Neural-network predictions for possibly hypothetical materials.

- amorphous Co-N-B (20 at.% N and 16 at.% B, balance Co): ML-DFT-r2SCAN (remark: a learned potential made the glass) formation energy 0.1 eV/atom
- amorphous aluminum tantalum tellurium oxide (Ta/(Al+Ta+Te) = 0.45, Te/(Al+Ta+Te) = 0.06): ML-r2SCAN+rVV10 (remark: a learned potential made the glass) formation energy -3.0 eV/atom
- amorphous Si-Te-Se-S (20 at.% Te, 16 at.% Se and 4 at.% S, balance Si): ML-r2SCAN+rVV10 (remark: a learned potential made the glass) formation energy 0.0 eV/atom
- amorphous silicon aluminum calcium oxide (Al/(Si+Al+Ca) = 0.36, Ca/(Si+Al+Ca) = 0.16): ML-r2SCAN+rVV10 (remark: a learned potential made the glass) formation energy -3.1 eV/atom
- amorphous tellurium zirconium titanium tantalum oxide (Zr/(Te+Zr+Ti+Ta) = 0.2, Ti/(Te+Zr+Ti+Ta) = 0.12, Ta/(Te+Zr+Ti+Ta) = 0.1): ML-r2SCAN+rVV10 (remark: a learned potential made the glass) formation energy -2.1 eV/atom
- amorphous magnesium silicon oxide (Si/(Mg+Si) = 0.45): ML-r2SCAN+rVV10 (remark: a learned potential made the glass) formation energy -3.0 eV/atom
- amorphous BSiBiON (22.5 at.% B, 9.3 at.% Si, 7 at.% Bi, 58.2 at.% O and 3.1 at.% N): ML-r2SCAN+rVV10 (remark: a learned potential made the glass) formation energy -2.3 eV/atom
- amorphous gallium zirconium zinc oxide (Zr/(Ga+Zr+Zn) = 0.32, Zn/(Ga+Zr+Zn) = 0.06): ML-r2SCAN+rVV10 (remark: a learned potential made the glass) formation energy -2.6 eV/atom
- amorphous W-B-Si-Mo (30 at.% B, 9 at.% Si and 8 at.% Mo, balance W): ML-DFT-r2SCAN (remark: a learned potential made the glass) formation energy 0.1 eV/atom
- amorphous tin aluminum niobium oxide (Al/(Sn+Al+Nb) = 0.16, Nb/(Sn+Al+Nb) = 0.16): ML-r2SCAN+rVV10 (remark: a learned potential made the glass) formation energy -2.1 eV/atom
- amorphous Fe-In-Ga-Ta (36 at.% In, 8 at.% Ga and 5 at.% Ta, balance Fe): ML-DFT-r2SCAN (remark: a learned potential made the glass) formation energy 0.2 eV/atom
- amorphous H30Si37N21O12 at 1.372 g/cm³: ML-r2SCAN+rVV10 (remark: a learned potential made the glass) formation energy -0.8 eV/atom